Estimates, from a fitted model

# ML-estimated modulus of elasticity [GPa]
NbNiMo [Im-3m]: 244
C2H2B0.4Co0.6N10: 29.7
MnAs3O8: 104
Li5Hg3: 33.8
Mg3Se2: 65
FeIrI: 59
Ti0.36Ta0.3956Hf0.0344V0.21C [Fm-3m]: 496
AlFeGe2O7: 180
Ga0.9Sn0.1 [Fd-3m]: 54
Al1.92Au0.08Fe3Si3 [P-1]: 258
Rh13Co4: 321
Hf0.38W0.62: 248
HfZrTiNbVC5: 429
BSn2Ni: 132
Cr2CoB2: 419
Fe4Zn5: 127
NbTiMn: 158
Ta0.51Cr0.49B: 514
LiTe1.9C0.1: 27.1
Y2MgSi2: 149
Y2CdSi2: 147
W0.95Mo0.05O3: 189
Na2PtC4Cl2O8: 23.9
CuHf(AsO4)2: 104
Mn6Ni16Al7: 155
LaW: 72
Ti0.54Ta0.38Mo0.0032V0.0768C [Fm-3m]: 501
Eu8In16Si30 [Pm-3n]: 84
EuGe6: 91
Zr0.2Ti0.8: 101
V0.96Ta0.04Si0.98: 284
Y6Zr6TiO23: 236